Within ML-DFT-r2SCAN, Nb5Ge3 [I4/mcm, #140] is found to have a best-axis ρλ of 19.0 ×10⁻¹⁶ Ω m².

Within ML-DFT-r2SCAN, Pd2CuZn9 [P-1, #2] is found to have a best-axis ρλ of 9.7 ×10⁻¹⁶ Ω m².

Sc3Mn4Ge4 [Immm] was studied in ML-DFT-r2SCAN, where its best-axis ρλ equals 24.2 ×10⁻¹⁶ Ω m².

Within ML-DFT-r2SCAN, SrSnGe [P63/mmc, #194] is found to have a best-axis ρλ of 104 ×10⁻¹⁶ Ω m².

Within ML-DFT-r2SCAN, CaLa5In3 [P63/mcm, #193] is found to have a best-axis ρλ of 23.4 ×10⁻¹⁶ Ω m².

TiFe6Pd6 [Immm, #71] was studied in ML-DFT-r2SCAN, where its best-axis ρλ equals 12.1 ×10⁻¹⁶ Ω m².

Within ML-DFT-r2SCAN, Ti7Zn5GaB2Au5 [P4/mbm] is found to have a best-axis ρλ of 18.0 ×10⁻¹⁶ Ω m².

Sc12ZnInCo4 [C2/m] was studied in ML-DFT-r2SCAN, where its best-axis ρλ equals 30.4 ×10⁻¹⁶ Ω m².